Estimated by a model fitted to DFT

Calculations on HfH2 (101)/ZrOS (100) with ML-estimated r2SCAN+rVV10 (remark: this method failed a lab check: work of separation) yield an ideal work of separation of 1.92 J/m².
With ML-estimated r2SCAN+rVV10, we obtain for P63/mmc V2AlC(0001) on Pca21 HfO2(210) (remark: this method failed a lab check: work of separation) an ideal work of separation of 2 J/m².